ML-r²SCAN predicts that the (001) surface of LaGa2Al (C2/m) has a work function of 3.83 eV.